Estimates for ideal, clean interfaces

Pnnm NiSb2(010) on Pm-3n Nb3Te(110)
functional: ML-estimated r2SCAN+rVV10
interfacial work of separation: 3 J/m²

NbAs(001)/IrF₃(101̄1)
functional: ML-estimated r2SCAN+rVV10
remark: this method failed a lab check: work of separation
interfacial work of separation: 4 J/m²